# Output of a DFT surrogate for possibly hypothetical materials

| formula | space group | functional | estimated band gap E_g [eV] |
|---|---|---|---|
| ScPdTeO₆ | P3̄1c, #163 | ML-r²SCAN | 0.40 |
| CaZrNiSi2 | I-4m2 | ML-r²SCAN | 0.00 |
| ScGaTe3 | Cmc21 | ML-r²SCAN+rVV10 | 0.61 |
| SrMg2Ni9 | P4/mbm | ML-r²SCAN | 0.00 |